W2Ir5Rh in Amm2 by ML-r²SCAN => color coordinate L* 81.2
K4LaGd3Mg4Br24 in P-31c by ML-r²SCAN+rVV10 shifted to the HSE06 gap => index of refraction at 589 nm for light polarized perpendicular to the c-axis 1.75
Ba2Sr2Y14In4Mo in R3 by ML-r²SCAN => ε″(633 nm) 16.8
Sr4CaF10 in I4/m by ML-r²SCAN => electron Fröhlich coupling constant 3.64